A fitted model's guesses for possibly hypothetical materials (not first-principles results).

ML-r2SCAN+rVV10 with HSE06 band edges run on Ru(0001) contact to ML MoSi2N4 (remark: this method failed a lab check) finished: electron barrier = 0.35 eV
ML-DFT (r2SCAN) run on AcF3 in P6_3/mmc, (10-10)-oriented surface finished: ionization energy = 8.33 eV